{"compound": "Y₂InRh₁₅C₇", "space_group": "Pmm2", "system": "(001) facet", "method": "ML-r²SCAN", "work function Φ [eV]": 4.26}
{"compound": "Th₆Ti₃V₂O₂₁", "space_group": "Pmm2", "method": "ML-r2SCAN+U and HSE06", "total (electronic + ionic) dielectric constant": 31.9}